| Crystal | Space group | Case | Functional | Result |
|---|---|---|---|---|
| Ag2AlCuSe4 | I-4 | - | ML-r2SCAN+rVV10 | elastic constant C11 68 GPa |
| Ca3MgIrO6 | R-3c | - | ML-r2SCAN shifted to the HSE06 gap | RI at 589 nm (polarization ⊥ c) 1.51 |
| Au2O8Sr5 | I4/mmm | at a temperature of 300 K | ML-r²SCAN | lattice thermal conductivity (kL) 4.8 W/(m K) |
| CeN2NiO8 | P-3m1 | - | ML-r2SCAN+U shifted to the HSE06 gap | zero-frequency electronic birefringence Δn(0) 0.106 |
| (100) Ni3O8Sb surface | P-1 | - | ML-r²SCAN | estimated surface electronic gap 0.33 eV |
| Sr2Ag3ZnTe4 | P-4m2 | - | ML-r²SCAN | real relative permittivity (n² − k²) at 633 nm 8.9 |
| BaMoSc2 | Cmcm | - | ML-r²SCAN | imaginary part of the interband dielectric function at 1 eV 29.6 |
| C6H6N2S3 | P-1 | - | ML-r2SCAN+rVV10 | sound velocity vT (shear mode) 1.81 km s⁻¹ |
| tetragonal Ti3Ge (100) on a hexagonal WC (10-10) substrate, lattice match 2 | - | - | ML-r2SCAN+rVV10 | shortest interatomic distance across the interface 2.02 angstrom |
| CoGa3Sc8 | P63mc | - | ML-r²SCAN | Fermi-level density of states 0.104 per eV per atom |
| Ge2IrLa | Pnma | - | ML-r²SCAN | imaginary part of the interband dielectric function at 1.25 eV 19.5 |
| Al2RuSm3 | P4/mmm | - | ML-r²SCAN | elastic constant C66 54.5 GPa |
| GaGeRhZr | P4/nmm | - | ML-r²SCAN | Fermi-surface rms average of vF 4.72 ×10⁵ m/s |
| AgInLa2 | P4/mmm | - | ML-r²SCAN | imaginary part of the interband dielectric function at 1 eV 35.9 |
| CaYH5 | P21/c | - | ML-r²SCAN | elastic constant C66 43.7 GPa |
| FePrSc2 | P4/mmm | - | ML-r²SCAN | reflectivity at 450 nm 52.5 % |
| Ba2CaUO6 | P21/c | - | ML-r²SCAN | cohesive energy of the solid 6.26 eV/atom |
| WO3(TiO)(TiO3) | Cm | - | ML-r2SCAN+rVV10 | estimated minimum direct energy gap 2.55 eV |
| CeCs2Cu2S4 | C2/m | - | ML-HSE | estimated minimum direct energy gap 1.40 eV |
| AlLa2OY | P4/mmm | - | ML-r²SCAN | elastic constant C66 40.7 GPa |
| ScTaRh2 | Pm | - | ML-r²SCAN | electronic density of states at the Fermi level N(EF) 0.61 per eV per atom |
| Al3Pb3Ti2 | Pmmm | - | ML-r²SCAN | AU 0.82 |
| potassium hexafluoropalladate(IV) (K2PdF6) | P-3m1 | - | ML-r2SCAN shifted to the HSE06 gap | refractive index at a wavelength of 589 nm 1.67 |
| Ca5Ag4Sn | Pmc21 | - | ML-r²SCAN | ⟨ε2^inter⟩ (800–2500 nm) 35.2 |